Output of a DFT surrogate for known or invented materials (not simulated directly):

According to ML-r²SCAN, amorphous La48Si44Al8 oxide (remark: a learned potential made the glass) has an energy of formation per atom of -3.38 eV per atom.
At the ML-r2SCAN+D3 level, melt-quenched amorphous Ge$_{46}$Te$_{54}$ (remark: a learned potential made the glass) shows an energy of formation per atom of 0.05 eV per atom.
According to ML-r2SCAN+D3, amorphous Ge25As4S47Te24 (remark: a learned potential made the glass) has an energy of formation per atom of -0.14 eV per atom.
According to ML-r²SCAN, amorphous Ti60Se40 oxynitride with 17% N (remark: a learned potential made the glass) has an energy of formation per atom of -2.05 eV per atom.
According to ML-r²SCAN, melt-quenched amorphous Si$_{0.71}$La$_{0.18}$Sc$_{0.11}$O$_{1.215}$N$_{0.427}$ (remark: a learned potential made the glass) has an energy of formation per atom of -2.61 eV per atom.
According to ML-r2SCAN+D3, melt-quenched amorphous Ge$_{17}$As$_{14}$S$_{28}$Te$_{41}$ (remark: a learned potential made the glass) has an energy of formation per atom of -0.03 eV per atom.
At the ML-r²SCAN level, melt-quenched amorphous 75.8SiO$_{2}$–24.2Sc$_{2}$O$_{3}$ (mol%) (remark: a learned potential made the glass) shows an energy of formation per atom of -3.18 eV per atom.
At the ML-r²SCAN level, melt-quenched amorphous 36.1Al$_{2}$O$_{3}$–46.3SiO$_{2}$–17.7MgO (mol%) (remark: a learned potential made the glass) shows an energy of formation per atom of -3.02 eV per atom.
At the ML-r²SCAN level, amorphous Si54Mg38Al8 oxide (remark: a learned potential made the glass) shows an energy of formation per atom of -2.94 eV per atom.
According to ML-r2SCAN+D3, melt-quenched amorphous Se$_{39}$Sb$_{18}$Te$_{31}$S$_{12}$ (remark: a learned potential made the glass) has an energy of formation per atom of -0.02 eV per atom.
At the ML-r²SCAN level, melt-quenched amorphous Si$_{0.57}$Sr$_{0.23}$Al$_{0.2}$O$_{1.278}$N$_{0.262}$ (remark: a learned potential made the glass) shows an energy of formation per atom of -2.73 eV per atom.
According to ML-r²SCAN, amorphous Mg41Al32S27 oxide (remark: a learned potential made the glass) has an energy of formation per atom of -2.86 eV per atom.
At the ML-r²SCAN level, amorphous Si45Y41Al8Ti6 oxide (remark: a learned potential made the glass) shows an energy of formation per atom of -3.32 eV per atom.
According to ML-r2SCAN+D3, amorphous Sb8Ge7Si3Se82 (remark: a learned potential made the glass) has an energy of formation per atom of -0.06 eV per atom.
According to ML-r²SCAN, melt-quenched amorphous Ga$_{0.92}$Ti$_{0.08}$O$_{1.198}$N$_{0.228}$ (remark: a learned potential made the glass) has an energy of formation per atom of -2.04 eV per atom.
At the ML-r²SCAN level, melt-quenched amorphous 47.1SrO–35.3SiO$_{2}$–9.4Sc$_{2}$O$_{3}$–8.2Al$_{2}$O$_{3}$ (mol%) (remark: a learned potential made the glass) shows an energy of formation per atom of -3.27 eV per atom.